Compound; Theory; Interfacial energy σ [J m⁻²]
Sc3Si5/AlP (001) contact; ML-r2SCAN; 0.38
Er2Pt on c-BN(001); ML-r2SCAN; 2.27
MgAu/diamond (100) contact; ML-r2SCAN; 4.42
ScNi2/Ga2AsP (110) contact; ML-r2SCAN; 0.09
NiSb2/c-BN (110) contact; ML-r2SCAN; 3.75
Cr3Ge/O-terminated diamond (100) contact; ML-r2SCAN; -1.70
ScB12 on β-Ga2O3(100); ML-r2SCAN; -0.79
AuSb2/AlN (10-10) contact; ML-r2SCAN; 2.10
NiGa on 3C-SiC(001); ML-r2SCAN; 1.44
NbCr2 on GaP(001); ML-r2SCAN; 0.41
La3In/Ge (100) contact; ML-r2SCAN; -1.94
Ta5As4/Si (111) contact, with Ge segregation; ML-r2SCAN; 1.12
Nb5Si3/c-BN (110) contact; ML-r2SCAN; 3.99
PdGa5/InAs (100) contact; ML-r2SCAN; 0.41
YB2/CdS (000-1) contact; ML-r2SCAN; -1.03
TiRe/GaN (0001) contact; ML-r2SCAN; 1.23
VP4/ZnTe (110) contact; ML-r2SCAN; 1.11
RuB2/F-terminated diamond (111) contact; ML-r2SCAN; -3.34
LaC2/CdZnTe2 (110) contact; ML-r2SCAN; -0.60
RhGa/Ge (110) contact; ML-r2SCAN; 0.75
PtGa2 on SiGe(110); ML-r2SCAN; 0.77
ErH2/α-Ga2O3 (0001) contact; ML-r2SCAN; -4.71
ScPd2Ga/Cd2SeTe (001) contact; ML-r2SCAN; 0.00
In/CdTe (110) contact; ML-r2SCAN; 0.10
NiSi/CdS (10-10) contact; ML-r2SCAN; 1.43
Ti3Pt5/AlGaN2 (10-10) contact; ML-r2SCAN; 1.12
ErAu/BeTe (001) contact; ML-r2SCAN; -0.23
V3Ir/AlGaAs2 (110) contact; ML-r2SCAN; 1.32
Zr2Si/ZnS (001) contact; ML-r2SCAN; -0.07
Ni/AlGaAs2 (001) contact; ML-r2SCAN; 0.88
Sm/GaAs (110) contact; ML-r2SCAN; -3.31
MoNi4/ZnTe (110) contact; ML-r2SCAN; 1.25